Machine-learning estimates for real and hypothetical materials (not first-principles results)

ML-r2SCAN with HSE06 band edges gives a H interstitial defect in Ca2ZnO3 (space group C2/c) (remark: further charges may be stable) a (0/−) defect level above the top of the valence band of 3.43 eV.

ML-DFT-r2SCAN gives Lu2PoH2Se (space group P-6m2) a compression modulus of 75 GPa.

ML-r2SCAN+rVV10 predicts that an orthorhombic Sr2Sn (100)/rhombohedral RbErS2 (10-14) junction (remark: this method failed a lab check) has a work of separation per unit area of 0.56 J m⁻².

ML-r2SCAN+rVV10 predicts that the Bi2MnTe4 (10-14) surface (space group R-3m) (from the bulk band edges) has an E_vac − E_VBM of 4.77 eV.

ML-DFT-PBEsol predicts that Co2GaB (space group Cmcm) has an estimated energy band gap of 0.00 eV.

ML-DFT-r2SCAN predicts that the a-ZrO2/crystalline HfW interface (remark: a learned potential made the glass; this method failed a lab check) has an effective gate work function φ_m,eff of 3.62 eV.

ML-DFT-r2SCAN predicts that the MnSi2B12 (001) surface (space group Pnma) (from the bulk band edges) has an E_vac − E_VBM of 5.30 eV.

ML-r2SCAN with HSE06 band edges predicts that a F monovacancy in MnZnF7 (space group P4/mbm) (remark: further charges may be stable) has a (0/−) defect level above the top of the valence band of 2.55 eV.

ML-r2SCAN+rVV10 with HSE06 band edges predicts that Cmce KO(111) on P-3m1 La2O3(01-11) has a hole barrier from KO into La2O3 of 1.49 eV.

ML-r2SCAN+rVV10 with HSE06 band edges predicts that the M'-GdTaO4 (001)/rock-salt NaI (110) interface (remark: 4f levels left out) has a hole barrier from GdTaO4 into NaI of -1.96 eV.

ML-r2SCAN with HSE06 band edges gives the Sr–ZnO (10-10) interface (remark: this method failed a lab check) an E_c − E_F at the interface of -0.23 eV.

ML-r2SCAN on a learned potential's paths gives Co diffusing interstitially in Al2Co3MoPd5 (space group P4/mmm) (path: the easiest) an E_mig of 0.60 eV.